Predictions of a model fitted to DFT for materials that may not exist

Formula, Space group, Case, Method, Remark, Result
Sr3Sn2Pt3S20, P1, -, ML-r²SCAN+rVV10, -, electron density of states mass 2.26 m_e
ZrFe5Ge4, Pmm2, -, ML-DFT (r2SCAN), -, elastic constant (C33) 264 GPa
Co3Ni2Zn4, C2/m, -, ML-DFT (r2SCAN), -, lead of parallel spins over the best other order 9 meV per magnetic atom
CaZrTeO6, P21, -, ML-r²SCAN+U, -, electron mass (along c) 1.21 m_e
Ta2V3W, R-3m, -, ML-DFT (r2SCAN), -, Young's modulus 242 GPa
C3H8OSr2, P21212, -, ML-r²SCAN+rVV10 shifted to the HSE06 gap, -, refractive index at 589 nm (along c) 1.70
NiSr31O48, P1, -, ML-DFT (r2SCAN), -, largest atomic moment 1.19 μB
NbInGa4Sn2, Ama2, -, ML-DFT (r2SCAN), -, reflectance (633 nm) 65.6 %
anti-ThCr2Si2-type La2BiO2 (101)/orthorhombic NiSi (111) junction, -, -, ML-r²SCAN+rVV10, -, shortest distance across 1.73 Å
PuC, P63mc, -, ML-DFT (r2SCAN), -, largest atomic moment 4.0 μB
LiTlSe2, I-42d, "(100) slab, from the bulk band edges", ML-DFT (r2SCAN), -, electron affinity 5.00 eV
ordered Mg1.5Zn0.5Re, Fd-3m, -, ML-DFT (r2SCAN), -, wavelength (dip in reflectance) 486 nm
Zr2IrSi2, C2/m, -, ML-DFT (r2SCAN), -, cohesive energy with spin-orbit coupling 6.44 eV/atom
Na5InSi2, P21/m, -, ML-DFT (r2SCAN), -, elastic constant (C33) 42 GPa
LaYCo2Ge2C, Cm, -, ML-DFT (r2SCAN), -, permittivity at 633 nm (ε2) 16.0
RbMgF3, Cmc21, -, ML-r²SCAN shifted to the HSE06 gap, -, efficiency of an ideal solar cell 0.5 μm thick by direct absorption 0.0 %
La2YZn3Ga4, P-4m2, -, ML-DFT (r2SCAN), -, permittivity at 633 nm (ε2) 24.9
cubic perovskite CsZnF3, -, -, ML-DFT (r2SCAN), -, vibrational free energy (1000 K) -359 meV/atom
LaTi6O12, Pnma, -, ML-DFT (r2SCAN), -, net moment 0.031 μB per atom
CrH16B8Sn2Br2, P-1, -, ML-r²SCAN+rVV10, -, isochoric specific heat at 298 K 0.638 J/(g K)
Li6MgRe2Cl16, Cmmm, -, ML-r²SCAN+rVV10, -, hole density of states mass 5.2 m_e
LaRuGe3, I4mm, -, ML-DFT (r2SCAN), -, lead of parallel spins over the best other order -1 meV per magnetic atom
Cs2Pt3Se4, Fmmm, -, ML-r²SCAN+rVV10, -, Debye temperature 132 K
Mg5GaAg8Ge3, P6/mmm, -, ML-DFT (r2SCAN), -, lowest plasmon 11.2 eV
trirutile ZnTa2O6, -, "Va_Zn, under the most favorable growth conditions for the defect", ML-r²SCAN with HSE06 band edges, further charges may be stable, formation energy with Fermi level at valence band top (charge 0) 4.01 eV
In2Si5PbO15, Immm, at 300 kelvin, ML-DFT (r2SCAN), -, frequency below which heat is carried (90%) 218 cm-1
CaP2, P21/c, -, ML-r²SCAN shifted to the HSE06 gap, -, birefringence at 589 nm 0.64
BaCuBr3, Pnma, -, ML-r²SCAN+rVV10, -, density 5.18 g/cm³
Na12Sb3N, P-3m1, -, ML-DFT (r2SCAN), -, Debye temperature 255 K
Ga2MgSiS4, I-42m, -, ML-DFT (r2SCAN), -, hole density of states mass 1.51 m_e
Sc2SiS, R-3m, -, ML-r²SCAN+rVV10, -, density 3.26 g/cm³
Ca4AuN2, Cmcm, -, ML-DFT (r2SCAN), -, lowest plasma frequency 0.99 eV